Surrogate-model predictions

{"compound": "baddeleyite-type HfO2", "system": "interstitial Cu atom adjacent to an interstitial Cu atom (Cu_i–Cu_i)", "method": "ML-estimated HSE06 hybrid DFT", "remark": "shallow levels aren't counted", "(0/−2) transition level above the valence band [eV]": 5.13}
{"compound": "4H-SiC", "space_group": "P63mc, hexagonal", "system": "Be substitutional on Si adjacent to an Ag substitutional on C (Be_Si–Ag_C)", "method": "ML-HSE06 hybrid DFT", "remark": "shallow levels aren't counted", "acceptor ionization energy (0/−1) [eV]": 1.39}
{"compound": "alpha-Al2O3", "space_group": "R-3c", "system": "Y on Al's site next to Zr on Al's site", "method": "surrogate HSE06 hybrid DFT", "remark": "shallow levels aren't counted", "(−1/−2) double acceptor level above the valence band [eV]": 7.88}
{"compound": "diamond cubic Si", "space_group": "Fd-3m", "system": "interstitial Cl next to interstitial Fe", "method": "ML-HSE06 hybrid DFT", "remark": "shallow levels aren't counted", "(+2/+1) double donor level above the valence band [eV]": 0.14}
{"compound": "HfSiO4", "space_group": "I41/amd", "system": "As on O's site next to Ti on Hf's site", "method": "ML-estimated HSE06 hybrid DFT", "remark": "shallow levels aren't counted", "(+1/0) donor level above the valence band [eV]": 2.71}
{"compound": "bixbyite In2O3", "space_group": "Ia-3", "system": "As on In's site next to As on In's site", "method": "ML-predicted HSE06 hybrid DFT", "remark": "shallow levels aren't counted", "(+2/0) transition level above the valence band [eV]": 2.37}
{"compound": "HfZrO4", "space_group": "Pc, monoclinic", "system": "Ti substitutional on Zr adjacent to a La substitutional on Zr (Ti_Zr–La_Zr), long-range-ordered alloy", "method": "ML-predicted HSE06 hybrid DFT", "remark": "shallow levels aren't counted", "(−1/−2) double acceptor level above the valence band [eV]": 4.04}
{"compound": "wurtzite GaN", "space_group": "P63mc", "system": "C on Ga's site next to interstitial Ga", "method": "ML-predicted HSE06 hybrid DFT", "remark": "shallow levels aren't counted", "(+4/+2) transition level above the valence band [eV]": 0.95}